A fitted model's guesses for materials that may not exist (not simulated directly).

According to ML-r2SCAN, MgCo2Sn (Fm-3m) has a reflectance at a wavelength of 650 nm of 52 %.